Surrogate-model predictions

At the ML-r2SCAN+rVV10 level, Zr(0001) on YTaO4(−111) (M′-fergusonite structure) (remark: this method failed a lab check: a work of adhesion's change between two substrates) shows a work of separation of 2 J/m².
According to ML-r2SCAN+rVV10, fcc Cu(100) on a hexagonal FeSn(20-21) substrate has a work of separation of 2.62 J/m².
At the ML-r2SCAN+rVV10 level, bct In(001) on an orthorhombic NiSi(001) substrate shows a work of separation of 1.87 J/m².
At the ML-r2SCAN+rVV10 level, W(110) deposited on La2SiO5(100) (remark: this method failed a lab check: a work of adhesion's change between two substrates) shows a work of separation of 1.4 J/m².
At the ML-r2SCAN+rVV10 level, Cr(110) deposited on MoN(0001) (remark: this method has passed no lab check, and failed one on pairs that react) shows a work of separation of 4.58 J/m².
At the ML-r2SCAN+rVV10 level, tetragonal Ta2Si(112) on an orthorhombic CoB(001) substrate shows a work of separation of 5.32 J/m².
At the ML-r2SCAN+rVV10 level, cubic Cs2SnCl6(111) on a zircon-type CaCrO4(100) substrate shows a work of separation of 0.37 J/m².
At the ML-r2SCAN+rVV10 level, orthorhombic CuTe(001) on a rhombohedral RbTbSe2(10-14) substrate (remark: this method failed a lab check: work of separation) shows a work of separation of 0.31 J/m².
According to ML-r2SCAN+rVV10, tetragonal VNi3(101) on a cubic GaP(111)B substrate (remark: this method failed a lab check: work of separation) has a work of separation of 3.61 J/m².
At the ML-r2SCAN+rVV10 level, body-centered cubic Li(111) on a rhombohedral Ba3As2O8(0001) substrate (remark: this method failed a lab check: work of separation) shows a work of separation of 0.75 J/m².
At the ML-r2SCAN+rVV10 level, AlB2-type YbSi2(11-20) on a cubic Na2Se(111) substrate (remark: this method failed a lab check: work of separation) shows a work of separation of 0.57 J/m².
According to ML-r2SCAN+rVV10, monoclinic Ir4Si5(001) on a FeB-type TiB(001) substrate has a work of separation of 3.91 J/m².
At the ML-r2SCAN+rVV10 level, face-centered cubic Rh(110) on a double perovskite Ca3WO6(010) substrate (remark: this method failed a lab check: work of separation) shows a work of separation of 1.59 J/m².
At the ML-r2SCAN+rVV10 level, Ag(001) deposited on W2C(101) (remark: this method has passed no lab check, and failed one on pairs that react) shows a work of separation of 2.63 J/m².
At the ML-r2SCAN+rVV10 level, Pnma Ru4Si3(001) on P4/nmm PaAs2(001) shows a work of separation of 2.35 J/m².
According to ML-r2SCAN+rVV10, orthorhombic HfTe5(021) on an orthorhombic Ag3Sn(100) substrate has a work of separation of 0.66 J/m².